Estimates, from a fitted model

For each compound: ML-estimated bandgap [electronvolts]; ML-estimated modulus of elasticity [gigapascals]; ML-estimated bulk modulus K [gigapascals]; ML-estimated high-frequency dielectric constant
CuHgS0.97O0.03Br, 1.94 35 37.5 5.7
Yb0.8Lu0.2F3, 5.15 120 87 2.36
As3BrO4, 3.60 34 19.1 4.12
SrGeAg1.99Cu0.01S4, 1.81 47 48.1 6.0
K3GaC3O9, 5.77 48 38.2 2.44
TlFe4Te2S3, 0.71 49 36.7 10.1
Tb(AlS2)3, 2.86 78 60 5.8
CsHfAl3O7, 6.24 140 102 2.87
LuLaS3, 2.27 90 77 6.7
RbNa2PS4, 3.67 24 22.4 3.58
Sr4.6Ba0.4V3O12F, 4.20 90 73 3.25
In0.84Ga1.16O3, 3.56 220 197 3.79
CaTe4Pd3O12, 2.07 60 46.0 4.80
Bi8I2O11, 2.56 57 39.7 6.0
Ca3InIrO6, 2.53 150 142 4.26
Na2HfO3, 5.79 140 87 3.27
Si0.94Sb0.06, 0.87 130 85 12.7
CH6NGeI3 [Pm-3m], 1.44 15 11.6 4.17
K4BaW2C2O13, 3.96 53 44.6 3.07
Gd0.3Nd0.7AgZnAs2, 0.46 90 69 15.1
VAsO4·H2O, 2.44 90 52 3.38
Na2SiSeO6, 4.84 100 68 2.65
LaSiFeO5, 2.75 150 140 4.00
K2SnI3Cl3, 1.94 14 12.4 3.57